Values estimated by a neural network

Task: estimate the ML-r²SCAN result for Ti5Co6Ga (Immm).
Answer: J_s 0.393 T

Task: estimate the ML-r²SCAN result for MgZrPt2Sn2 (P4mm).
Answer: mass density 9.9 g/cm³